The following values are all machine-learning estimates of the named functional's results, rather than calculations or measurements. Some random noise has been added.

In the ML-predicted r2SCAN description of an extra Nb atom between lattice sites placed at the Sb-on-Ge(110) interface (remark: an idealized interface), the segregation energy (dopant energy at the best interface site minus that inside the semiconductor) is about -2.00 eV.
ML-predicted r2SCAN | an interface between WB2 (relaxed from COD 1510852) and Si(111) containing the O_i defect (remark: an idealized interface) | interface segregation energy | about -1.0 eV
Entry for a substitutional Bi atom placed at the Ir-on-Si(111) interface (remark: an idealized interface): ML-predicted r2SCAN segregation energy (negative when the best interface site is more stable than a site inside the semiconductor) = -0.7 eV.
Method: ML-predicted r2SCAN; property: interface segregation energy (lowest-energy interface site minus semiconductor bulk site); structure: the Cl_i defect at the plane of contact between LaCu2 (relaxed from COD 1524225) and Ge(110) (remark: an idealized interface); value: -4.99 eV.
What does ML-predicted r2SCAN give for the interfacial segregation energy of interstitial Cu at the interface between La and SiGe(110) (remark: an idealized interface)? -1.6 eV.
When P occupying one Si site at the interface of Zr5Te4 (relaxed from COD 8101423) on Si(001) (remark: an idealized interface) is treated with ML-predicted r2SCAN, the segregation energy (negative when the best interface site is more stable than a site inside the semiconductor) is -2.1 eV.
ML-predicted r2SCAN bulk-to-interface transfer energy (dopant energy at the best interface site minus that in the semiconductor) for Os on Ge(111) with substitutional Si at the interface (remark: an idealized interface): about -0.4 eV.
